crystal, method, remark, predicted optical band gap (Tauc) [eV]
amorphous 61HfO2-39MgO (mol%), ML-r²SCAN with HSE06's shift, a learned potential made the glass; this method failed a lab check, 5.6
amorphous Nb47Cu30Ge23 oxide, ML-r²SCAN with HSE06's shift, a learned potential made the glass; this method failed a lab check, 4.1